Estimates, from a fitted model

For each compound: ML-estimated phonon thermal conductivity [W/(m K)]; ML-estimated formation enthalpy [eV/atom]; ML-estimated rigidity modulus [GPa]; ML-estimated thermal conductivity [W/(m K)]
NbZnPt2 (Fm-3m): 2.78, -0.56, 69, 16.8
LuNi0.93Co0.07Sb: 4.46, -0.89, 62, 3.33
Tm3AlSi3: 5.4, -0.78, 63, 17.4
In2GaAgS5: 1.80, -0.71, 20, 1.06
Pb0.99Nb0.01Se: 1.73, -0.50, 26, 1.71
Sb2CdTe: 0.89, -0.18, 17, 1.15
Ca3.85Dy0.15Bi3: 0.87, -0.95, 19, 0.75
EuCo2Sb2: 3.59, -0.53, 36, 9.5